Task: estimate the ML-r2SCAN with HSE06 band edges result for Nb3Rh on top of AlN (0001) (remark: this method failed a lab check).
Answer: n-type SBH 2.70 eV

Q: What does ML-r2SCAN with HSE06 band edges give for La5Si3 on top of CdS (0001) (remark: this method failed a lab check)?
A: The n-type SBH is -0.43 eV.

Q: What does ML-r2SCAN with HSE06 band edges give for ScNiSi on top of β-Ga2O3 (100) (remark: this method failed a lab check)?
A: The n-type SBH is 0.07 eV.

Task: estimate the ML-r2SCAN with HSE06 band edges result for Sc5Si3 on top of Si (100), with Bi segregated at the interface (remark: this method failed a lab check).
Answer: n-type SBH 0.21 eV

Task: estimate the ML-r2SCAN with HSE06 band edges result for Pt3Sn on top of InGaAs2 (110) (remark: this method failed a lab check).
Answer: n-type SBH 0.00 eV

Q: What does ML-r2SCAN with HSE06 band edges give for HfNi2Si2 on ZnTe(110) (remark: this method failed a lab check)?
A: The n-type SBH is 1.15 eV.

Task: estimate the ML-r2SCAN with HSE06 band edges result for Pt3Si on top of AlGaAs2 (110) (remark: this method failed a lab check).
Answer: n-type SBH 0.93 eV

Task: estimate the ML-r2SCAN with HSE06 band edges result for Zr2Si on top of GaAs (100) (remark: this method failed a lab check).
Answer: n-type SBH 0.54 eV